Formula, Theory, Remark, Predicted Tauc gap [eV]
amorphous Ta50Ti41Sc9 oxide, ML-r2SCAN with HSE06's shift, a learned potential made the glass; this method failed a lab check, 4.29
melt-quenched amorphous B-Y-Zr-O (cation ratio B:Y:Zr = 68:19:13), ML-r2SCAN with HSE06's shift, a learned potential made the glass; this method failed a lab check, 5.95
"melt-quenched amorphous silicon-tellurium-selenium (11 at.% Si, 49 at.% Te and 40 at.% Se)", ML-r2SCAN with HSE06's shift, a learned potential made the glass; this method failed a lab check, 0.82
melt-quenched amorphous B-Mg-Si-O (cation ratio B:Mg:Si = 66:19:15), ML-r2SCAN with HSE06's shift, a learned potential made the glass; this method failed a lab check, 7.24
melt-quenched amorphous Si-Pb-O (cation ratio Si:Pb = 53:47), ML-r2SCAN with HSE06's shift, a learned potential made the glass; this method failed a lab check, 4.00
melt-quenched amorphous Zr-Y-B-O (cation ratio Zr:Y:B = 66:20:14), ML-r2SCAN with HSE06's shift, a learned potential made the glass; this method failed a lab check, 5.20
amorphous As8Si32S60, ML-r2SCAN with HSE06's shift, a learned potential made the glass; this method failed a lab check, 2.93
"melt-quenched amorphous silicon-antimony-tellurium-selenium (24 at.% Si, 23 at.% Sb, 23 at.% Te and 30 at.% Se)", ML-r2SCAN with HSE06's shift, a learned potential made the glass; this method failed a lab check, 1.12
amorphous Nb48Te29S23, ML-r2SCAN with HSE06's shift, a learned potential made the glass; this method failed a lab check, 1.92
amorphous Al56Ti34Ga10 oxide, ML-r2SCAN with HSE06's shift, a learned potential made the glass; this method failed a lab check, 4.31
melt-quenched amorphous Si34.5In2.2O45.6N17.7, ML-r2SCAN with HSE06's shift, a learned potential made the glass; this method failed a lab check, 4.78
melt-quenched amorphous Si29.2Mg9.2O49.2N12.3, ML-r2SCAN with HSE06's shift, a learned potential made the glass; this method failed a lab check, 5.71